Estimated by a model fitted to DFT

The Ti-on-Hf substitution next to substitutional Lu on the Hf site in HfO2 [Pca21] was studied in estimated HSE06, where its stabilization energy of the pair in Lu_Hf(0) + Ti_Hf(+1) → Lu_Hf–Ti_Hf(+1) equals 0.31 eV.